Task: estimate the ML-r2SCAN result for Ca3AlSb3 in Pnma.
Answer: absolute infrared intensity of the most intense band 469 km/mol

Q: What does ML-r2SCAN+U give for KNaFeGeO4 in I-4?
A: The elastic constant C$_{11}$ is 133 GPa.

Q: What does ML-r2SCAN+rVV10 shifted to the HSE06 gap give for Ru10H12La4O5S2Zn in C2/c?
A: The long-wavelength Δn is 0.29.

Q: What does ML-r2SCAN+rVV10 shifted to the HSE06 gap give for Ag1 Cl6 Sr1 Y1 in P$\bar{3}$1c?
A: The long-wavelength index of refraction is 1.74.

Task: estimate the ML-r2SCAN result for Ca2 Cu2 Zr1 in I4/mmm.
Answer: longitudinal acoustic velocity 4.42 km/s

Task: estimate the ML-r2SCAN result for Ca2La2Co in P4/mmm.
Answer: ε$_{2}$^inter(0.75 eV) 44.1

Task: estimate the ML-r2SCAN+rVV10 result for Hf4 O3 S1 Se4 in P$\bar{3}$m1 (at a temperature of 300 K).
Answer: percentage contribution of tunneling to thermal conductivity 1.7

Q: What does ML-r2SCAN give for Au1 Cu3 Te5 Y7 in R$\bar{3}$m?
A: The unscreened free-carrier plasma energy ħω_p is 2.32 eV.